## ZrSn3Ga (space group P21/m)
ML-r2SCAN results
interband imaginary permittivity ε″ at 2 eV: 33

## MgHf2Zr2 (space group Cmcm)
ML-r2SCAN results
cohesive energy including spin-orbit coupling: 5.0 eV atom⁻¹

## OsMoSe3S (space group P-6m2), at 300 K
ML-r²SCAN+rVV10 results
thermal diffusivity of the lattice: 23 mm²/s

## Ba2ZrO4 (space group Pbam)
ML-r2SCAN results
pressure coefficient of the band gap dE_g/dP: 6 meV/GPa

## C15H15NO4 (space group P-1)
ML-r²SCAN+rVV10 results
density of states effective mass of holes: 9 m0

## Hf3Fe2RuSn3 (space group Cmmm)
ML-r2SCAN results
magnetization: 0.00 T

## ErNiSn3 (space group Cmmm)
ML-r2SCAN results
Poisson's coefficient ν: 0.27

## TiAl (001) with an In (101) overlayer
ML-r²SCAN+rVV10 results
contact potential difference (CPD): -0.6 eV